Machine-learning estimates, not calculations

| Formula | Symmetry | System | Functional | Remark | Result |
|---|---|---|---|---|---|
| diamond | - | complex of substitutional B on the C sublattice and a V_C vacancy | ML-predicted HSE06 | shallow levels aren't counted | thermodynamic -1/-2 level above the valence band 3.28 eV |
| CaF2 | Fm-3m | nearest-neighbour configuration of a vacancy left by a missing Ca atom and a single S atom replacing F | ML-HSE06 | shallow levels aren't counted | location of ε(+1/0) above the valence band edge 3.4 eV |
| diamond cubic Si | - | nearest-neighbour configuration of Be at a site normally held by Si and substitutional In on the Si site | surrogate HSE06 | shallow levels aren't counted | position of the -1/-2 level above the VBM 0.58 eV |
| α-Al2O3 | - | In_Al-H_i complex | estimated HSE06 | shallow levels aren't counted | +1/-1 thermodynamic level (from VBM) 5.28 eV |
| HfZrO4 | Pc | Mn in place of one Hf atom paired with S on the O site, an ordered alloy | estimated HSE06 | shallow levels aren't counted | thermodynamic +3/+1 level above the valence band 1.94 eV |
| ferroelectric orthorhombic HfO2 | - | complex of Si on the Hf site and a Mn atom at an interstitial site | ML-HSE06 | shallow levels aren't counted | +5/+4 charge-state transition energy above the VBM 0.91 eV |
| diamond-cubic Ge | Fd-3m | C on Ge's site next to interstitial C | estimated HSE06 | shallow levels aren't counted | transition level above valence band (0/-1) 0.73 eV |
| B1 MgO | - | substitutional Hf on the Mg sublattice paired with interstitial H | estimated HSE06 | shallow levels aren't counted | transition level above valence band (+3/+1) 3.43 eV |
| hafnon, HfSiO4 | - | complex of a Zn_Si substitution and a Hf vacancy | ML-predicted HSE06 | shallow levels aren't counted | thermodynamic 0/-1 level above the valence band 1.73 eV |
| β-Si3N4 | - | Al on Si's site next to Ca on Si's site | ML-estimated HSE06 | shallow levels aren't counted | location of ε(+1/0) above the valence band edge 0.32 eV |
| α-quartz SiO2 | - | nearest-neighbour configuration of an interstitial O atom and an interstitial Cr atom | surrogate HSE06 | shallow levels aren't counted | (0/-1) level measured from the valence band maximum 4.66 eV |
| rutile TiO2 | P42/mnm | Be on Ti's site next to F on O's site | ML-HSE06 | shallow levels aren't counted | ε(+2/+1) referenced to the valence band edge 0.32 eV |
| wurtzite GaN | P63mc | N vacancy next to an empty N lattice site | ML-predicted HSE06 | shallow levels aren't counted | thermodynamic +2/+1 level above the valence band 2.4 eV |
| monoclinic ZrO2 | - | Se occupying one O site directly beside substitutional P on the O site | ML-HSE06 | shallow levels aren't counted | location of ε(+5/+3) above the valence band edge 2.17 eV |
| zinc-blende GaAs | - | 1NN complex of Li on the Ga sublattice with Sn at a site normally held by Ga | ML-predicted HSE06 | shallow levels aren't counted | (0/-1) level measured from the valence band maximum 0.05 eV |
| zinc-blende CdTe | F-43m | complex of a single Te interstitial and substitutional Nb on the Cd site at nearest-neighbour separation | ML-estimated HSE06 | shallow levels aren't counted | ε(+1/0) above the valence band maximum 1.36 eV |